Predictions of a model fitted to DFT for materials that may not exist (not simulated directly):

At the ML-r²SCAN+rVV10 level, the K6AlSb3 (101) surface [P21/m] shows a surface energy γ of 0.33 J m-2.

According to ML-r2SCAN, the (0001) surface of Pt8BiTe7 [R3m] has a r²SCAN adsorption energy of O of 1.72 eV.

At the ML-HSE06 level, BaCu3SbO5 [P2/c] shows an estimated bandgap energy of 1.81 eV.

At the ML-r2SCAN level, the (10-10) surface of NaLa2Y2GeN3 [P-3m1] shows a surface energy γ of 0.87 J m-2.

According to ML-r²SCAN with HSE06 band edges, S vacancy in Ag2HgSiS4 [I-42m] (in the growth that favours it most) (remark: further charges may be stable) has an energy of defect formation with the Fermi level at the gap centre of 1.31 eV.

According to ML-r2SCAN, the (Ga_Al + Al_Ga) defect complex in Zr5Ga2Al [I4/mcm] (charge: 0) has a close anti-site pair energy of 0.30 eV.

At the ML-r²SCAN+rVV10 level, the Mg2CuGe2Te4 (201) surface [C2/m] shows a vacuum work function of 4.89 eV.

According to ML-HSE06, Hf3VMo3N4 [Cmcm] has an estimated bandgap energy of 0.00 eV.

According to ML-r²SCAN+rVV10, Y2SiCl2 [P63cm] has an estimated bandgap energy of 0.22 eV.

At the ML-HSE06 + SOC level, Al0.625Ga0.375As0.0625Sb0.9375/Al0.9375Ga0.0625As0.3125Sb0.6875, (001) orientation, at the in-plane lattice constant of GaAs0.375Sb0.625 (remark: this method failed a lab check) shows a CBO (Al0.9375Ga0.0625As0.3125Sb0.6875 relative to Al0.625Ga0.375As0.0625Sb0.9375) of -0.07 eV.

According to ML-HSE06, Li on Ca's site in NaCa2Si3O8(OH) [P-1] (remark: further charges may be stable) has a (0/-) defect level above the top of the valence band of 1.11 eV.

According to ML-r2SCAN, V_{Zr}⁰ in Zr4Al3 [P6/mmm] (Zr-rich conditions) has an E_f of 2.95 eV.